Surrogate-model predictions for real and hypothetical materials

Cr3Pt on amorphous HfO2
functional: ML-r2SCAN meta-GGA
remark: a learned potential made the glass; this method failed a lab check
effective work function: 4.13 eV

In12Co6PbAu5 (R3, rhombohedral)
functional: ML-r2SCAN meta-GGA
plasma frequency ωp: 2.41 eV

Mg5ScTiGa (C222, orthorhombic)
functional: ML-r2SCAN+rVV10
K0: 54 GPa

melt-quenched amorphous Te55Ge28P17
functional: ML-r2SCAN meta-GGA
remark: a learned potential made the glass
static relative permittivity εr: 26.6

amorphous SiO2/HfO2 with an oxide layer of 50% Li and 50% Ti
functional: ML-r2SCAN meta-GGA
remark: a learned potential made the glass; this method failed a lab check; the HfO2 is largely crystalline
threshold-voltage change (ΔVTH): -0.628 V

amorphous Si51Mg26La18Sr5 oxide
functional: ML-r2SCAN meta-GGA
remark: a learned potential made the glass
estimated bandgap with tail states: 4.43 eV

hexagonal Ti (0001)/orthorhombic SrV2O6 (100)
functional: ML-r2SCAN+rVV10
remark: this method failed a lab check
interfacial work of separation: 3.50 J/m²

HgMgSi2As4 (P21)
functional: an ML model of an optimally tuned hybrid with spin-orbit coupling
estimated E_gap: 1.66 eV